Machine-learning estimates, not calculations

With surrogate HSE06, we obtain for one Al atom in place of a host Ga atom and interstitial O on neighbouring sites in wurtzite GaN a binding energy at E_F = mid-gap of 0.31 eV.
With ML-HSE06, we obtain for a single Si atom replacing O and Fe at an interstitial site side by side in cuprite (Cu2O) a binding energy of the pair in charge state +2 of 0.88 eV.
With ML-HSE06, we obtain for Ba replacing a Hf atom next to Be at a Hf site in monoclinic HfO2 (remark: shallow levels aren't counted) a ε(-3/-4) above the valence band maximum of 2.68 eV.
With surrogate HSE06, we obtain for the C_Ga-S_As pair in zinc-blende GaAs [F-43m] a fixed-charge binding energy for C_Ga(+1) + S_As(+1) → C_Ga–S_As(+2) of -0.36 eV.